Surrogate-model predictions

Within estimated HSE, the boron–beryllium complex (B(Si)–Be(C)) in 4H-silicon carbide (P63mc) (remark: shallow levels aren't counted) is found to have an E(+/0) - E_VBM of 0.58 eV.